Estimates for ideal, clean interfaces

Ti₂N(101) with a K(110) overlayer | ML-predicted r2SCAN+rVV10 (remark: this method has passed no lab check, and failed one on pairs that react) | work of interfacial separation per unit area 0.78 J m⁻²